Machine-learning estimates, not calculations

ML-r2SCAN+rVV10 run on P6/mmm HfB2(0001) on P63mc ZnO(11-20) (remark: this method failed a lab check: work of separation) finished: ideal work of separation = 3.6 J/m^2
ML-r2SCAN+rVV10 run on Pd(111) [Fm-3m]/VB2(10-11) [P6/mmm] interface finished: ideal work of separation = 3.8 J/m^2
ML-r2SCAN+rVV10 run on RuS2(100) [Pa-3]/NaMgF3(101) [Pnma] interface finished: ideal work of separation = 0.6 J/m^2
ML-r2SCAN+rVV10 run on LaMg2(111) [Fd-3m]/ZrNi3(10-11) [P6_3/mmc] interface finished: ideal work of separation = 3.6 J/m^2
ML-r2SCAN+rVV10 run on ZrTe(10-11) [P-6m2]/Ge2As2Te5(0001) [P-3m1] interface (remark: this method failed a lab check: work of separation) finished: ideal work of separation = 1.6 J/m^2
ML-r2SCAN+rVV10 run on Al2O3(100) [C2/m]/RbHoS2(0001) [R-3m] interface finished: ideal work of separation = 0.2 J/m^2
ML-r2SCAN+rVV10 run on YSi2(001) [I4_1/amd]/Zr5Ge3(10-10) [P6_3/mcm] interface finished: ideal work of separation = 3.3 J/m^2
ML-r2SCAN+rVV10 run on ScGe2(021) [Cmcm]/ZrMo2(110) [Fd-3m] interface finished: ideal work of separation = 3.7 J/m^2
ML-r2SCAN+rVV10 run on MgGeAs2(110) [I-42d]/AgInS2(110) [I-42d] interface finished: ideal work of separation = 1.3 J/m^2
ML-r2SCAN+rVV10 run on SiTe2(01-11) [P-3m1]/Ba3P4(010) [Fdd2] interface (remark: this method failed a lab check: work of separation) finished: ideal work of separation = 0.7 J/m^2
ML-r2SCAN+rVV10 run on Na(110) [Im-3m]/4H SiC(11-20) interface (remark: this method failed a lab check: work of separation) finished: ideal work of separation = 1.2 J/m^2
ML-r2SCAN+rVV10 run on MoO2(001) [P4_2/mnm]/ZrO2(001) [P4_2/nmc] interface (remark: this method failed a lab check: work of separation) finished: ideal work of separation = 2.3 J/m^2
ML-r2SCAN+rVV10 run on R-3m Cs2O(10-14) on Fm-3m K2SiF6(110) finished: ideal work of separation = 0.4 J/m^2
ML-r2SCAN+rVV10 run on I4/mcm Mo5Si3(100) on Fm-3m CaO(100) (remark: this method failed a lab check: work of separation) finished: ideal work of separation = 1.8 J/m^2
ML-r2SCAN+rVV10 run on P6/mmm ZrB2(10-11) on Fm-3m Ni(100) finished: ideal work of separation = 4.2 J/m^2
ML-r2SCAN+rVV10 run on LaCd(110) [Pm-3m]/Ta2B(001) [I4/mcm] interface finished: ideal work of separation = 2.7 J/m^2